Please note that all values here are machine-learned estimates of the indicated method's results, not actual calculations or measurements. Some random noise has been added.

When the complex formed by a sulfur substitutional on silicon and an iron substitutional on germanium (SSi–FeGe) in zincblende SiGe (long-range-ordered alloy) is treated with ML-HSE06, the complex binding energy (neutral pair from neutral constituents, > 0 is attractive) is 2.2 eV.
What does ML-HSE06 give for the pairing energy (neutral defects, energy released on pairing) of Cr on Si's site next to interstitial B in zinc-blende SiGe (F-43m, an ordered alloy)? about 2.6 eV.
Property: attachment energy (one extra neutral interstitial joining a neutral cluster, positive if bound); system: an extra tantalum atom between lattice sites bound to a vacancy whose nearest neighbours include four P in diamond-cubic Ge (Fd-3m); ML-HSE06 value: 2.72 eV.
According to ML-HSE06, the interstitial detachment energy (cost of moving the added interstitial far from the cluster, all species neutral) for the defect in diamond-cubic Ge (Fd-3m) made by adding the oxygen interstitial to a cluster of three Zn substituted next to a vacancy equals 2.6 eV.
Property: binding energy (positive if they attract) (between neutral defects); system: the Mg_Ge-Ti_i complex in diamond-cubic Ge (Fd-3m); ML-HSE06 value: about 2.37 eV.
Within ML-HSE06, the association energy for neutral defects (positive if bound) for the Sc-Zn pair (Sc_i–Zn_Si) in zinc-blende Si0.5Ge0.5 (F-43m, long-range-ordered alloy) comes to 2.1 eV.
Within the ML-HSE06 approximation, the binding energy (positive if they attract) (between neutral defects) for Ga substituting for Si complexed with Li substituting for Ge in zinc-blende SiGe (ordered alloy phase) takes the value 1.00 eV.
If you need the binding energy (isolated defects minus complex) for neutral defects for H on Si's site next to interstitial Ta in zinc-blende SiGe (F-43m, an ordered alloy), ML-HSE06 gives about 2.3 eV.
We consider the cobalt–fluorine complex (Co_Ge–F_i) in zinc-blende Si0.5Ge0.5 (F-43m, No. 216, atomically ordered alloy), for which the ML-HSE06 pair binding energy (energy cost of separating the pair) for neutral pair from neutral constituents is 1.0 eV.
The predicted association energy (> 0 is attractive) for neutral pair from neutral constituents for interstitial Au next to interstitial vanadium in zinc-blende SiGe (F-43m, an ordered alloy), using ML-HSE06, is about 1.16 eV.
